Crystal & Theory & Remark & Interface separation energy [J/m²] \\
\hline
Rb2PtC2 (11-20)/BaSnO3 (110) stack & ML-r2SCAN+rVV10 & this method failed a lab check & 1.0 \\
Ca3Ti2O7 (110)/Cs2P3 (001) stack & ML-r2SCAN+rVV10 & this method failed a lab check & 0.3 \\
Fm-3m PbS(110) on Fddd SrN6(011) & ML-r2SCAN+rVV10 & this method failed a lab check & 0.4 \\
Pnma BiCuS2(001) on Fm-3m VH2(111) & ML-r2SCAN+rVV10 & this method failed a lab check & 0.9 \\
KLuS2 (10-14)/ZrS2 (0001) stack & ML-r2SCAN+rVV10 & this method failed a lab check & 0.3 \\
ScAl3 (100)/SiC2N4 (100) stack, coincidence cell 2 & ML-r2SCAN+rVV10 & this method failed a lab check & 1.4 \\
P63/mmc GaS(0001) on R3m Sb2TeSe2(0001) & ML-r2SCAN+rVV10 & this method failed a lab check & 0.2 \\
Li2CeP2 (0001)/Bi2Te2Se (0001) stack & ML-r2SCAN+rVV10 & this method failed a lab check & 0.4 \\
Fd-3m Si(110) on P63/mmc InSe(0001) & ML-r2SCAN+rVV10 & this method failed a lab check & 0.5 \\
BP (100)/InGaN2 (010) [wurtzite (10-10)] stack & ML-r2SCAN+rVV10 & this method failed a lab check & 3.0 \\
Cmcm YGe(111) on I-4m2 KGa3(112) & ML-r2SCAN+rVV10 & this method failed a lab check & 1.3 \\
MgGeN2 (010)/Ta2O5 (110) stack & ML-r2SCAN+rVV10 & this method failed a lab check & 1.5 \\
ZnTe (111)B/ZnSnF6 (01-12) stack & ML-r2SCAN+rVV10 & this method failed a lab check & 0.3 \\
MgB4 (101)/FeAs2 (101) stack & ML-r2SCAN+rVV10 & this method failed a lab check & 2.3 \\
P4/mmm TiAl(101) on P63mc AlN(11-20) & ML-r2SCAN+rVV10 & this method failed a lab check & 2.4 \\
Mg (10-10)/AlN (10-10) stack & ML-r2SCAN+rVV10 & this method failed a lab check & 1.7 \\